Properties predicted by machine learning for real and hypothetical materials.

triclinic MnTaF$_{6}$ (space group P$\bar{1}$); ML-r2SCAN+U; maximum integrated spin magnetization within an atomic sphere 4.31 μ_B
monoclinic Ca$_{3}$FeB$_{2}$H$_{14}$ (space group P2$_{1}$); ML-r²SCAN; maximum integrated spin magnetization within an atomic sphere 0.96 μ_B
orthorhombic Na$_{5}$Mn$_{3}$Co$_{2}$Sb$_{5}$S$_{20}$ (space group Pnma); ML-r2SCAN+U; maximum integrated spin magnetization within an atomic sphere 4.18 μ_B
hexagonal U$_{6}$Co$_{6}$Si$_{2}$BOs$_{3}$ (space group P6$_{3}$/mmc); ML-r²SCAN; maximum integrated spin magnetization within an atomic sphere 1.22 μ_B
tetragonal Li$_{3}$Sc$_{2}$Ti$_{2}$Co$_{15}$Sn$_{3}$Rh$_{3}$ (space group I$\bar{4}$m2); ML-r²SCAN; maximum integrated spin magnetization within an atomic sphere 1.82 μ_B
monoclinic CaLa$_{3}$Re$_{4}$O$_{12}$ (space group Pm); ML-r2SCAN+U; maximum integrated spin magnetization within an atomic sphere 1.12 μ_B
tetragonal ScCrY$_{4}$ (space group P4/mmm); ML-r²SCAN; maximum integrated spin magnetization within an atomic sphere 3.61 μ_B
orthorhombic CrGa$_{8}$Cu$_{2}$Ag$_{2}$Ge (space group Cmm2); ML-r2SCAN+rVV10; maximum integrated spin magnetization within an atomic sphere 2.46 μ_B